Rough figures, taken from calculations and perturbed at random

monoclinic HfO2, Si–F complex (Si_Hf–F_i) | approximate HSE06 hybrid DFT (remark: Si_Hf–F_i(+2) can rearrange into a lower defect; Si_Hf–F_i can rearrange into a lower defect; the host may rearrange around Si_Hf–F_i(+2); F_i(+1) can rearrange into a lower defect; F_i can rearrange into a lower defect) | binding energy (positive if they attract) (Si_Hf(+1) + F_i(+1) → Si_Hf–F_i(+2)): 0.75 eV